Neural-network predictions (not first-principles results).

With ML-r2SCAN, we obtain for ZnRuTeO6 in C2/c (at 300 K) a k_L (no isotope scattering) of 5.3 W/mK.
With ML-r2SCAN, we obtain for TeP4 in P-1, #2 (evaluated at temperature T = 300 K) a k_L (no isotope scattering) of 4.9 W/mK.
With ML-r2SCAN, we obtain for Sr2Na3SbO6 in C2/m, #12 a r2SCAN-BTE orientationally averaged lattice thermal conductivity at 300 K in the isotopically pure limit of 3.4 W/mK.
With ML-r2SCAN, we obtain for Ga7ScO12 in P-1 a r2SCAN-BTE orientationally averaged lattice thermal conductivity at 300 K in the isotopically pure limit of 11.3 W/mK.
With ML-r2SCAN, we obtain for HoV2O6(IO3) in Pbcm a r2SCAN-BTE orientationally averaged lattice thermal conductivity at 300 K in the isotopically pure limit of 2.09 W/mK.
Calculations on Ca2SbO4Cl in Pbcm, #57 (evaluated at temperature T = 300 K) with ML-r2SCAN yield a k_L (no isotope scattering) of 2.37 W/mK.
Calculations on CaVP4O12 in C2/c (at 300 K) with ML-r²SCAN+U yield a k_L (no isotope scattering) of 1.19 W/mK.
With ML-r2SCAN, we obtain for CuP3Na8 in P-1 (at 300 K) a k_L (no isotope scattering) of 1.02 W/mK.
With ML-r2SCAN, we obtain for RuCaTeO6 in P312, #149 (evaluated at temperature T = 300 K) a k_L (no isotope scattering) of 7.7 W/mK.
With ML-r2SCAN, we obtain for W4ZrBa3O17 in R-3m, #166 (evaluated at temperature T = 300 K) a k_L (no isotope scattering) of 1.19 W/mK.
With ML-r²SCAN+rVV10, we obtain for Sc2Cd4Si2O11 in C2, #5 a r2SCAN-BTE orientationally averaged lattice thermal conductivity at 300 K in the isotopically pure limit of 2.22 W/mK.
Calculations on Na2H12IrRhPb2 in F-43m, #216 (evaluated at temperature T = 300 K) with ML-r2SCAN yield a k_L (no isotope scattering) of 1.69 W/mK.
Calculations on BiSO4F in C2, #5 (evaluated at temperature T = 300 K) with ML-r2SCAN yield a k_L (no isotope scattering) of 1.07 W/mK.
With ML-r2SCAN, we obtain for CaSrSi in P4/nmm, #129 a r2SCAN-BTE orientationally averaged lattice thermal conductivity at 300 K in the isotopically pure limit of 2.55 W/mK.
Calculations on Mn5Cd3Br16 in C2, #5 (temperature: 300) with ML-r²SCAN+rVV10 yield a r2SCAN-BTE orientationally averaged lattice thermal conductivity at 300 K in the isotopically pure limit of 0.82 W/mK.
With ML-r2SCAN, we obtain for Zr3Ca6TeO15 in P-42_1m, #113 a r2SCAN-BTE orientationally averaged lattice thermal conductivity at 300 K in the isotopically pure limit of 2.35 W/mK.